Estimates for ideal, clean interfaces

We ran surrogate r²SCAN+rVV10 on anti-ThCr2Si2-type Gd2BiO2(001)/tetragonal BiOI(001) (remark: this method failed a lab check: work of separation) and found that its interfacial work of separation is 1.6 J/m².

When HfO2(001) [Pbca]/tetragonal Ca2ZnN2(001) is calculated with surrogate r²SCAN+rVV10, the interfacial work of separation is 1.6 J/m².

When P-4m2 Si3Ge(210) [diamond structure (310)] on R-3m KErS2(10-14) is calculated with surrogate r²SCAN+rVV10, the interfacial work of separation is 0.8 J/m².

We ran surrogate r²SCAN+rVV10 on Fd-3m LaPt2(110) on Fd-3m C(110) (remark: this method failed a lab check: work of separation) and found that its interfacial work of separation is 3.4 J/m².

We ran surrogate r²SCAN+rVV10 on trigonal CaMg2Bi2(0001)/B3 BeTe(110) and found that its interfacial work of separation is 0.5 J/m².

When tetragonal Sn(110)/hexagonal Ti2GaC(0001) is calculated with surrogate r²SCAN+rVV10, the interfacial work of separation is 3.4 J/m².

We ran surrogate r²SCAN+rVV10 on hexagonal Ti2GaC(0001)/cubic ZrRu(110) and found that its interfacial work of separation is 4.5 J/m².

We ran surrogate r²SCAN+rVV10 on cubic HfW2(111)/body-centered cubic Mo(100) and found that its interfacial work of separation is 5.4 J/m².

When full-Heusler Co2MnAl(111)/rhombohedral KLaTe2(10-14) is calculated with surrogate r²SCAN+rVV10 (remark: this method failed a lab check: work of separation), the interfacial work of separation is 1.4 J/m².

When Fm-3m ThSe(100) on F-43m ZnSe(100) is calculated with surrogate r²SCAN+rVV10 (remark: this method failed a lab check: work of separation), the interfacial work of separation is 1 J/m².

We ran surrogate r²SCAN+rVV10 on cubic Laves phase MgCu2(111)/γ-Ni(100) and found that its interfacial work of separation is 3.7 J/m².

When orthorhombic LaRhO3(001)/rhombohedral KPrO2(10-14) is calculated with surrogate r²SCAN+rVV10, the interfacial work of separation is 1.3 J/m².

When P21/c Ba2TiO4(001) on Pm-3m SrTiO3(100) is calculated with surrogate r²SCAN+rVV10, the interfacial work of separation is 1.3 J/m².

When cubic Pd3Sn(100)/cubic CsAu(100) is calculated with surrogate r²SCAN+rVV10 (remark: this method failed a lab check: work of separation), the interfacial work of separation is 1.5 J/m².

When trigonal NiTe2(0001)/hexagonal ZnO(0001)A is calculated with surrogate r²SCAN+rVV10 (remark: this method failed a lab check: work of separation), the interfacial work of separation is 0.8 J/m².

When tetragonal Nb4O5(201)/face-centered cubic Ac(111) is calculated with surrogate r²SCAN+rVV10, the interfacial work of separation is 2.3 J/m².

When Fd-3m LuRh2(110) on Pnma CaTiO3(100) is calculated with surrogate r²SCAN+rVV10 (remark: this method failed a lab check: work of separation), the interfacial work of separation is 2.1 J/m².

When the AgMg(110)/BaF2(110) interface is calculated with surrogate r²SCAN+rVV10 (remark: this method failed a lab check: a work of adhesion's change between two substrates), the interfacial work of separation is 0.7 J/m².

We ran surrogate r²SCAN+rVV10 on monoclinic MoO2(10-1)/rhombohedral RbLuO2(0001) (remark: this method failed a lab check: work of separation) and found that its interfacial work of separation is 0.7 J/m².

We ran surrogate r²SCAN+rVV10 on ζ-Fe2N-type V2C(110)/trigonal Ti2O(01-11) and found that its interfacial work of separation is 3.6 J/m².

When hexagonal YB2(11-20)/hexagonal LiPd(10-11) is calculated with surrogate r²SCAN+rVV10, the interfacial work of separation is 2.4 J/m².

When C11b TaNi2(110)/hexagonal YCu5(10-10) is calculated with surrogate r²SCAN+rVV10, the interfacial work of separation is 3.4 J/m².

We ran surrogate r²SCAN+rVV10 on orthorhombic BaAg2(011)/tetragonal TaRu(101) and found that its interfacial work of separation is 2.1 J/m².

When pyrite CuS2(100)/cubic AlAs(100) is calculated with surrogate r²SCAN+rVV10 (remark: this method failed a lab check: work of separation), the interfacial work of separation is 1.1 J/m².